# Properties predicted by machine learning for materials that may not exist (not first-principles results)

With ML-r²SCAN with HSE06's shift, we obtain for GeAsSe glass (atomic ratio Ge:As:Se = 3:15:82) (remark: a learned potential made the glass; this method failed a lab check) an estimated Tauc gap of 1.53 eV.
With ML-r²SCAN, we obtain for a neutral Se vacancy in TiZr2Se6 (P42/mnm) (Se-rich) a formation energy of 2.43 eV.
Calculations on Ag3Sn on Ge(001) with ML-r²SCAN with HSE06 band edges (remark: this method failed a lab check) yield an electron barrier of 0.63 eV.
Calculations on the (110) surface of PtInAu (Imm2) with ML-r²SCAN yield a surface energy of 0.92 J/m2.
Calculations on a neutral O vacancy in tetragonal Ra4SrSn5O15 (P4/mmm) (at the O-rich extreme) with ML-r²SCAN yield a formation energy of 3.93 eV.
Calculations on Si₀.₈₆Al₀.₀₉P₀.₀₅O₁.₉₈ glass with ML-r²SCAN+rVV10 (remark: a learned potential made the glass) yield a formation energy of -2.94 eV/atom.
Calculations on trigonal In3ScS6 (P321) with ML-r²SCAN+rVV10 yield a formation energy of -1.09 eV/atom.
Calculations on SiS glass (atomic ratio Si:S = 26:74) with ML-r²SCAN with HSE06's shift (remark: a learned potential made the glass; this method failed a lab check) yield an estimated Tauc gap of 3.20 eV.
Calculations on Nb9.1Ta9.1Ti7.5Ga5.6O68.8 glass with ML-r²SCAN with HSE06's shift (remark: a learned potential made the glass; this method failed a lab check) yield an estimated Tauc gap of 4.27 eV.
Calculations on the (101) face of monoclinic FeIrTe4 (P21/c) with ML-GGA-PBEsol yield a surface energy of 0.69 J/m2.
With ML-r²SCAN, we obtain for the (010) surface of Ca2SrIn2O6 (C2/c) an ionization potential of 4.77 eV.
With ML-HSE06+SOC, we obtain for InP/In0.25Al0.625Ga0.125As0.375Sb0.625 on InP(110) (remark: this method failed a lab check) a hole barrier from the first layer into the second of -0.85 eV.
With ML-r²SCAN+rVV10, we obtain for a film of loellingite FeAs2(010) on tetragonal SrCu2O2(100) (remark: this method failed a lab check) a work of separation of 0.87 J/m².
Calculations on tetragonal VZnMg2 (P4/mmm) with ML-r²SCAN yield a shear modulus of 46.2 GPa.
With ML-r²SCAN, we obtain for Si20.5Ta12La2.8O43.3N21.3 glass (remark: a learned potential made the glass) an estimated gap with tail states of 2.55 eV.
With ML-r²SCAN, we obtain for a SbNb electrode on a-HfSiO4 (remark: a learned potential made the glass) a unrelaxed work of separation of 0.19 J/m².